Estimates, from a fitted model

For each compound: ML-estimated total thermal conductivity [W m⁻¹ K⁻¹]; ML-estimated average atomic volume [Å³/atom]
TiCrAgTe4: 0.60 25.6
NaO8Si3Tl: 2.03 13.17
LiI0.96Br0.04 (space group #225): 0.98 27.0
Ta3.64Ge0.36: 10.9 17.88
Ag3Sb0.96As0.04: 25.2 19.03
GaS3Tb (space group #62): 1.52 21.4
Ag3SnSb7 (space group P21/m): 7.7 26.5
Na3MnP0.75Se0.25CO7: 1.39 12.19
As3Ca4ErO10 (space group #8): 1.82 14.87
Ge0.824Si0.206Te (space group #225): 1.43 27.0
ErMg2Sb2: 3.04 27.3
BiFPbS3Sn (space group #129): 0.60 23.2
Cr0.3B0.7N: 22.8 8.77
LiClO3 (lithium chlorate): 1.71 12.67
CsFO2Se (space group #11): 0.87 20.8
Ge2Hg6O7: 1.36 17.14